| crystal | space group | case | method | ionization potential [eV] |
|---|---|---|---|---|
| BaSiN2 | Cmce | (100) surface, from the bulk band edges | ML-r2SCAN | 2.2 |
| CuMo2F6 | Cmce | (110) surface plane, from the bulk band edges | ML-r2SCAN | 5.4 |
| Ac2Sb3TeNO8 | P1 | (001) surface plane, from the bulk band edges | ML-r2SCAN | 5.0 |
| Ac6AsP5 | C2/m | (001) surface plane, from the bulk band edges | ML-r2SCAN | 3.5 |